# Neural-network predictions for materials that may not exist

Compound, Functional, Interfacial energy per unit area (γ_int) [J m⁻²]
H-terminated diamond(110) covered by Sn4As3, ML-r2SCAN, -0.40